These calculated values have been blurred a little, so none is exact.

In approximate DFT (r2SCAN), the upper bound on the 3D migration barrier associated with P migration by the interstitial mechanism in HfZrO4 (Pc, ordered ferroelectric, charge +5) (remark: r2SCAN's barrier changed by -0.33 eV from the smaller supercell to the larger, so it may not be converged in the cell's size) is about 3.6 eV.
The upper bound on the 3D migration barrier obtained with approximate DFT (r2SCAN) for Ga migration by the interstitial mechanism in HfSiO4 (I41/amd, zircon-type, charge +3) is about 1.58 eV.
The predicted upper bound on the 3D migration barrier for Au migration by the interstitial mechanism in LaAlO3 (R-3c, rhombohedral, charge -1), using approximate DFT (r2SCAN), is about 1.31 eV.
The approximate DFT (r2SCAN) data give the upper bound on the 3D migration barrier for diffusion of interstitial Ti in yttrium fluoride (YF3) (Pnma, orthorhombic, doubly positive, unpaired electrons: 2) as about 1.8 eV.
With approximate DFT (r2SCAN), the upper limit on E_mig for (0 0 1) in-plane diffusion for diffusion of interstitial Li in IGZO (InGaZnO4) (P2/m, ordered crystalline, singly positive) is about 0.6 eV.
Estimated upper bound on the 3D migration barrier for diffusion of interstitial Pt in hafnium silicate (HfSiO4) (I4_1/amd, zircon-type, doubly positive) (approximate DFT (r2SCAN)): 2.8 eV.
In this work, the upper bound on the 3D migration barrier for diffusion of interstitial Co in tungsten diselenide (WSe2) (P6_3/mmc, bulk 2H, net charge 0, unpaired electrons: 1) (remark: At the lowest form or the saddle a carrier is only weakly bound, and spreads over much of the supercell) at the approximate DFT (r2SCAN) level is about 2.06 eV.
The table lists the approximate DFT (r2SCAN) upper bound on the 3D migration barrier for diffusion of interstitial S in ordered Hf0.5Zr0.5O2 (Pc, ordered ferroelectric, doubly positive) as 1.58 eV.
